Rh in contact with AlGaN2(10-10) by ML-r2SCAN → interface energy 2.17 J/m²
ScFe2 in contact with 4H-SiC(0001) by ML-r2SCAN → interface energy 1.99 J/m²